{"formula": "amorphous SiO₂/HfO₂ gate stack with 50% Lu–50% Nb oxide dipole layer", "xc": "ML-r2SCAN meta-GGA", "remark": "a learned potential made the glass; this method failed a lab check; the HfO2 is largely crystalline", "change in threshold voltage [V]": -0.066}
{"formula": "ScAcSe₃", "sg": "Pnma", "xc": "ML-r2SCAN meta-GGA", "effective mass of a hole (m*h) [m_0]": 0.54}